| compound | space group | functional | optical absorption per unit volume of a small spherical particle in water between 400 and 700 nm [μm²/μm³] |
|---|---|---|---|
| SnPd$_2$La$_2$ | P4/mbm, No. 127 | ML-r²SCAN | 16 |
| Bi$_2$Hg$_2$Ba | I4/mmm, No. 139 | ML-r²SCAN | 14 |
| Sn$_4$Cu$_2$Ca$_3$Ge$_8$ | C2/m, No. 12 | ML-r²SCAN | 11 |
| PtRu$_3$Sc$_{11}$Hf | R$\bar{3}$m, No. 166 | ML-r²SCAN | 14 |
| CaTa₄Nb₃TeAu₄ | P1, triclinic | ML-r²SCAN | 13 |
| Al$_3$Ag$_6$Th$_2$ | P$\bar{6}$2m, No. 189 | ML-r²SCAN | 21 |
| Y3GaZn4 | P4/mmm | ML-r²SCAN | 14 |
| Co$_3$Tc$_2$ | I4/mmm, No. 139 | ML-r²SCAN | 7.8 |
| Al$_9$GaZn$_2$ | P4/mmm, No. 123 | ML-r²SCAN | 3.1 |
| RhCa$_2$Si | P$\bar{1}$, No. 2 | ML-r²SCAN | 26 |
| W$_3$Mo$_4$Ti$_9$Ta$_2$ | Pmmm, No. 47 | ML-r²SCAN | 13 |
| LaHfInGe2Te | P4/mmm | ML-r²SCAN | 12 |